Estimated by a model fitted to DFT

Compound & Method & Remark & Result \\
\hline
LaPd$_{3}$(111) covered by VN(100) & surrogate r²SCAN+rVV10 & - & separation work 1.8 J/m^2 \\
BaZnOS(011) covered by Pr$_{2}$O$_{2}$S(0001) & surrogate r²SCAN+rVV10 & - & separation work 0.8 J/m^2 \\
Pm-3m HfRu(110) on Fm-3m Pb(111) & surrogate r²SCAN+rVV10 & - & separation work 2.3 J/m^2 \\
Sr$_{4}$P$_{2}$O(110) on potassium tetrachloroplatinate (100) & surrogate r²SCAN+rVV10 & - & separation work 0.6 J/m^2 \\
ScN(100) covered by YbIn(110) & surrogate r²SCAN+rVV10 & this method failed a lab check: work of separation & separation work 1.4 J/m^2 \\
CaZnF$_{4}$(001) covered by MnAs(10$\bar{1}$0) & surrogate r²SCAN+rVV10 & this method failed a lab check: work of separation & separation work 0.6 J/m^2 \\
LaCuOS(102) covered by HoS(100) & surrogate r²SCAN+rVV10 & this method failed a lab check: work of separation & separation work 1.5 J/m^2 \\
Ge(100) covered by NiSb$_{2}$(101) & surrogate r²SCAN+rVV10 & this method failed a lab check: work of separation & separation work 1.4 J/m^2 \\
Fd-3m LuIr2(100) on Pm-3m PrHg(110) & surrogate r²SCAN+rVV10 & - & separation work 3.2 J/m^2 \\
As$_{2}$Te$_{3}$(100) covered by MoP$_{2}$(010) & surrogate r²SCAN+rVV10 & this method failed a lab check: work of separation & separation work 0.4 J/m^2 \\
Pt$_{2}$Si(100) covered by TiW(100) [bcc (100)] & surrogate r²SCAN+rVV10 & - & separation work 4.2 J/m^2 \\
monoclinic MoO$_{2}$(10$\bar{1}$) covered by TaSb$_{2}$(20$\bar{1}$) & surrogate r²SCAN+rVV10 & - & separation work 0.9 J/m^2 \\
GaAs(111)A covered by Pt(111) & surrogate r²SCAN+rVV10 & this method failed a lab check: work of separation & separation work 2.3 J/m^2 \\
ScCl$_{3}$(0001) covered by cubic ZrO$_{2}$(111) & surrogate r²SCAN+rVV10 & - & separation work 0.3 J/m^2 \\
Au(111) deposited on FeSi-type RhSi(110) & surrogate r²SCAN+rVV10 & this method has passed no lab check, and failed one on pairs that react & ideal work of separation (W$_{sep}$) 2.5 J/m^2 \\
PtIn$_{2}$(111) covered by TiSi$_{2}$(111) (Fddd) & surrogate r²SCAN+rVV10 & - & separation work 1.7 J/m^2 \\